The numbers that follow are not calculations or measurements: all are machine-learned estimates of what the specified method would give. Some random noise has been added.

We consider a pair of adjacent defects in Al2O3 (R-3c) comprising Ag at an interstitial site and the Pd interstitial, for which the estimated HSE06 pair binding energy (energy of the isolated neutral defects minus that of the neutral pair) is 2.2 eV.
Evaluating the interstitial detachment energy (cost of moving the added interstitial far from the cluster, all species neutral) for the Fe_i defect added to a single SiV defect in Ge (Fd-3m) with estimated HSE06 gives about 4.2 eV.
The table lists the estimated r2SCAN work of separation after relaxation for the Pt(111)/corundum-type Al2O3(0001) interface with an amount of B equivalent to 1/2 ML (remark: not checked against measurements) as 1.8 J/m².
This section concerns a film of Cu(111) on Ga2O3(100) (β-gallia structure) with Al at an areal density of 5.7 nm^-2 at the interface (remark: this method failed a lab check: a work of adhesion's change between two substrates), whose separation energy per unit area (after relaxation, impurity kept on the side that minimizes the energy) in estimated r2SCAN+rVV10 is about 2.0 J/m².
